Machine-learning estimates, not calculations

* Tl(0001)/CaTiO3(100) (orthorhombic perovskite type) interface: ML-predicted r²SCAN+rVV10 (remark: this method failed a lab check: a work of adhesion's change between two substrates) separation work 0.47 J/m^2